Approximate values from a learned model for materials that may not exist (not first-principles results).

formula & symmetry & system & functional & result \\
\hline
monoclinic magnesium aluminum hafnium nitride (MgAl$_3$HfN$_5$) & P2$_1$ & - & ML-r²SCAN & static dielectric constant 9.6 \\
rhombohedral chromium vanadium selenide (CrV$_3$Se$_6$) & R3 & (10$\bar{1}$1) face & ML-r2SCAN+rVV10 & work function 5.28 eV \\